Calculated results with some random noise added

approximate HSE06 predicts that a Sc_Hf substitution beside Nb substituting for Hf in baddeleyite-type HfO2 has a thermodynamic charge transition level (-1/-2) from the valence band of 4.42 eV. approximate HSE06 gives an O_N substitution next to a vacant N site in wurtzite AlN [P63mc] a binding energy for O_N(-1) + v_N(-1) → O_N–v_N(-2) of 1.62 eV. approximate HSE06 predicts that Al on La's site next to Si on La's site in hexagonal La2O3 has a +1/-1 thermodynamic level below the CBM of 1.16 eV. approximate HSE06 predicts that the first-neighbour pair formed by Si substituting for Al and Ge on the Al sublattice in α-Al2O3 has a binding energy evaluated at the valence band's top of -0.22 eV. approximate HSE06 predicts that a complex of a Cl_O substitution and Cl on the O site in cuprite Cu2O has a binding energy (positive if they attract) (Cl_O(+1) + Cl_O(+1) → Cl_O–Cl_O(+2)) of 0.17 eV. approximate HSE06 predicts that S on Si's site in Si-I has a +1/0 level relative to the VBM of 0.85 eV. approximate HSE06 predicts that an O atom occupying a N site paired with a N_i interstitial in wurtzite GaN has a binding energy (Fermi level at mid-gap) of -0.01 eV. approximate HSE06 gives mobile interstitial Cl in the -1 charge state in GaSb (zinc-blende) a migration barrier (in all three dimensions) of 1.18 eV. approximate r2SCAN gives interstitial Zn carrying total charge 0 in HfZrO4 (ordered ferroelectric) a rate-limiting migration barrier (along [1 0 0]) of 1.82 eV. approximate HSE06 predicts that Na at a Ca site paired with O on the F site in fluorite CaF2 (remark: the host may rearrange around O_F(+2)) has a binding energy (positive if they attract) (Na_Ca(0) + O_F(+2) → Na_Ca–O_F(+2)) of 0.98 eV. approximate HSE06 predicts that the La_Sr-V_Ti pair in tetragonal SrTiO3 (remark: sensitive to the host's soft mode; the perfect host can distort, which the reference lacks; La_Sr–v_Ti can rearrange into a lower defect; v_Ti can rearrange into a lower defect) has a binding energy (positive if they attract) (La_Sr(+1) + v_Ti(-4) → La_Sr–v_Ti(-3)) of 0.33 eV. approximate HSE06 predicts that F substituting for C paired with a single C vacancy at nearest-neighbour distance in 4H-SiC (remark: at or just beyond a band edge in HSE06) has a ε(+4/+3) − E_V of -0.18 eV. approximate r2SCAN gives B interstitial, q = -1 in BeO [P63mc] (wurtzite) an energy barrier for diffusion (excluding formation) (within the (0 0 1) plane) of 0.69 eV. approximate HSE06 gives a single F atom replacing O immediately neighbouring Si substituting for Zr in monoclinic ZrO2 [P21/c] a pair binding energy at total charge +1 of 0.1 eV. approximate r2SCAN gives interstitial N diffusion in WS2 [P63/mmc] (bulk 2H, charge 0, unpaired electrons: 1) a migration barrier (within the (0 0 1) plane) of 2.33 eV. approximate HSE06 predicts that a complex of the Y-on-Ge substitution and one Hf atom in place of a host Ge atom at nearest-neighbour separation in α-quartz GeO2 [P3121] (remark: Hf_Ge–Y_Ge(-1) is lower with its parts further apart; Y_Ge can rearrange into a lower defect) has a stabilization energy of the pair in Hf_Ge(0) + Y_Ge(-1) → Hf_Ge–Y_Ge(-1) of -0.14 eV. approximate HSE06 predicts that the Ag_Zn-Zn_i complex in wurtzite ZnO has a binding energy (positive if they attract) (Ag_Zn(-1) + Zn_i(+2) → Ag_Zn–Zn_i(+1)) of 1.91 eV. approximate HSE06 gives Hf occupying one Si site with As on the Si sublattice as its nearest neighbour in α-quartz SiO2 (remark: As_Si–Hf_Si(-1) has rearranged away from the named sites; the host may rearrange around As_Si–Hf_Si(-1)) a +1/-1 level relative to the VBM of 4.1 eV. approximate HSE06 predicts that magnesium on the gallium site next to nitrogen in place of one arsenic atom in zinc-blende GaAs has a binding energy of the pair in charge state -1 of 0.91 eV. approximate HSE06 predicts that N in place of one P atom paired with a V_P vacancy in zinc-blende GaP (remark: N_P–v_P(-3) can rearrange into a lower defect; N_P–v_P can rearrange into a lower defect) has a transition level above valence band (-1/-3) of 1.76 eV. approximate HSE06 predicts that Hf substituting for Ga paired with Li on the Ga site in β-Ga2O3 has a binding energy (positive if they attract) (Hf_Ga(+1) + Li_Ga(-1) → Hf_Ga–Li_Ga(0)) of 0.71 eV. approximate HSE06 gives a complex of the As-on-Si substitution and the As-on-Si substitution at nearest-neighbour separation in zinc-blende SiGe [F-43m] (an ordered alloy) (remark: As_Si–As_Si(+2) can rearrange into a lower defect; As_Si–As_Si can rearrange into a lower defect) a thermodynamic +2/+1 level above the valence band of 1.09 eV. approximate r2SCAN gives Zn interstitial, q = 0 in Si2N2O (orthorhombic) a migration barrier (along [0 0 1]) of 0.35 eV. approximate HSE06 gives N on the O site beside a Mg atom occupying a Sc site in C-type Sc2O3 a reaction energy gain for Mg_Sc(-1) + N_O(-1) → Mg_Sc–N_O(-2) of -0.32 eV.